a-Sn0.87Nb0.09Zr0.04O2.04 by ML-r2SCAN+rVV10 (remark: a learned potential made the glass) -> ΔE_form -1.91 eV atom⁻¹
ThSe(100) [Fm-3m]/Cu(110) [Fm-3m] stack, fit 4 by ML-r2SCAN+rVV10 (remark: this method failed a lab check) -> work of interfacial separation 1.94 J/m²
Ti3B4(001) [Immm]/ZrSi(010) [Cmcm] stack by ML-r2SCAN+rVV10 (remark: this method failed a lab check) -> work of interfacial separation 2.95 J/m²
In0.6875Ga0.3125As/Zn0.25Cd0.3125Mg0.4375S0.5Se0.5 on Ge(110) by ML-HSE06+SOC (remark: this method failed a lab check) -> conduction band offset of the second layer with respect to the first layer 0.50 eV
As2Se2S [C2/m], Cu on As's site, in the growth that favours it most by ML-r2SCAN+rVV10 with HSE06 band edges (remark: further charges may be stable) -> defect formation enthalpy with the Fermi energy at midgap 0.18 eV
TlPr(SO4)2 [P-1] by ML-r²SCAN -> bulk elastic modulus 45.9 GPa
Mo2N(001) [I41/amd] contact to BaTiO3(11-20) [R3m] by ML-r2SCAN+rVV10 with HSE06 band edges (remark: this method failed a lab check) -> n-type barrier height 0.26 eV
KCl(001)/Fe(110) interface by ML-r2SCAN+rVV10 (remark: this method failed a lab check) -> work of separation (WoS) 0.45 J/m²
a-Zr0.33H0.3N0.27Si0.1 (ρ = 2.327 g/cm³) by ML-r2SCAN+rVV10 (remark: a learned potential made the glass) -> E-modulus 149 GPa
NiSi2(110)/1L-HfSe2 by ML-r2SCAN+rVV10 -> unrelaxed W_sep 0.36 J/m²
NiCd4O5 [P21/c] by ML-r²SCAN -> estimated VBM–CBM gap 0.07 eV
a-Al0.51Sr0.33Sc0.16O1.33 by ML-r2SCAN with HSE06's shift (remark: a learned potential made the glass; this method failed a lab check) -> estimated Eg (Tauc) 5.43 eV
LiMnSb [Pbam] by ML-HSE -> estimated VBM–CBM gap 1.11 eV
La4Ga9Fe4Sn3 [Ima2] by ML-r²SCAN -> bulk elastic modulus 75 GPa
Tutton salt Rb2Mn(SO4)2·6H2O by ML-HSE -> estimated VBM–CBM gap 5.40 eV
amorphous Ge33S53Te14 by an ML model of a learned potential -> ρ 3.21 g/cm3
KSrSn2F7 [P21/c] by ML-r²SCAN -> hole eff. mass 3.16 mₑ
K4SnO4 [P-1], N on O's site by ML-r2SCAN with HSE06 band edges (remark: further charges may be stable) -> ε(0/−) − Ev 3.05 eV
a-Te0.49Sb0.23Se0.22Ga0.06 by ML-r2SCAN+D3 (remark: a learned potential made the glass) -> estimated gap without tail states 1.00 eV
a-Al0.78Mg0.17Si0.05O1.44 by ML-r2SCAN+rVV10 (remark: a learned potential made the glass) -> E-modulus 145 GPa
Y7V8AsO32 [I-4] by ML-r²SCAN -> hole eff. mass 9.2 mₑ
Ba2SrWO6 [C2/m], P on O's site, in the growth that favours it most by ML-r2SCAN with HSE06 band edges (remark: further charges may be stable) -> defect formation enthalpy with the Fermi energy at midgap 1.85 eV
Sr2In2O5 [Ima2] by ML-r2SCANh -> static dielectric constant κ 13.0
F-terminated diamond(100) covered by V5Si3 by ML-r²SCAN -> specific interface energy γi -1.40 J/m²